Machine-learning estimates, not calculations

Q: What does estimated DFT-HSE06 give for the La-Cr pair (La$_\text{Hf}$–Cr$_\text{i}$) in ferroelectric orthorhombic HfO$_2$?
A: The E$_{bind}$ (positive = bound) for Fermi level at the host's own trapped hole's level is 0.23 eV.